Surrogate-model predictions

| compound | functional | remark | work of separation [J/m²] |
|---|---|---|---|
| CoAl(110) deposited on rutile-structured ZnF2(100) | estimated r2SCAN+rVV10 | this method has passed no lab check, and failed one on pairs that react | 0.9 |
| VNi3(001)/Ba2ZnSb2(010) interface | estimated r2SCAN+rVV10 | this method failed a lab check: work of separation | 1.71 |